Machine-learning estimates for known or invented materials

| crystal | space group | system | functional | remark | result |
|---|---|---|---|---|---|
| cubic Yb<sub>2</sub>O<sub>3</sub> | - | S on the O site (S<sub>O</sub>) | ML-DD-RSH-CAM | further charges may be stable | (-1/0) CTL above the VBM 5.54 eV |
| largely disordered CuNb/amorphous HfSiO<sub>4</sub> | - | - | ML-r2SCAN meta-GGA | a learned potential made the glass; this method failed a lab check | WF_eff 4.10 eV |
| Ti<sub>5</sub>Si<sub>3</sub> contact on H-terminated diamond(001) | - | - | ML-r²SCAN with HSE06 band edges | this method failed a lab check | φ<sub>Bn</sub> 4.91 eV |
| Mn | I-43m | dilute Ga solute | ML-r2SCAN meta-GGA | - | enthalpy of dissolution of the solute from its elemental form -0.76 eV |